Properties predicted by machine learning for real and hypothetical materials (not first-principles results)

[ML-r²SCAN+rVV10] Sb(0001) on TiSi-terminated Ti5Si3(10−11) (remark: this method failed a lab check): W_sep = 1.64 J/m²
[ML-r²SCAN+rVV10] Bi(0001) on NaTaO3(010) (remark: this method failed a lab check): W_sep = 0.28 J/m²
[ML-r²SCAN+rVV10] K(110) on Ta2O5(111) (B-type pentoxide structure) (remark: this method failed a lab check): W_sep = 0.87 J/m²
[ML-r²SCAN+rVV10] Au(001) on Nb-terminated NbB2(0001) (remark: this method failed a lab check): W_sep = 4.17 J/m²
[ML-r²SCAN+rVV10] Cr(110) on Ni2B(101) (remark: this method failed a lab check): W_sep = 4.54 J/m²
[ML-r²SCAN+rVV10] Pd(111) on TiC(001) (remark: this method failed a lab check): W_sep = 3.21 J/m²
[ML-r²SCAN+rVV10] NiAl(110) on InTaO4(−111) (remark: this method failed a lab check): W_sep = 1.37 J/m²
[ML-r²SCAN+rVV10] W(110) on Pb-terminated PbTiO3(100) (remark: this method failed a lab check): W_sep = 1.28 J/m²